{"compound": "amorphous Al80Ta16Zr4 oxide", "method": "ML-DFT (r2SCAN)", "remark": "a learned potential made the glass", "zero-frequency dielectric constant": 10.7}
{"compound": "tetragonal BaMn2O8V2", "space_group": "No. 142", "system": "at 300 K", "method": "ML-r²SCAN+U", "isotopically pure lattice thermal conductivity [W/mK]": 1.88}
{"compound": "Sr2Mo2O5", "space_group": "Cmcm", "system": "(010) surface", "method": "ML-DFT (r2SCAN)", "electron work function [eV]": 2.00}
{"compound": "tetragonal InGaP2(100) [zincblende (110)] contacted by tetragonal CoPt(001)", "method": "ML-r²SCAN+rVV10 with HSE06 band edges", "remark": "this method failed a lab check", "n-type SBH [eV]": 0.83}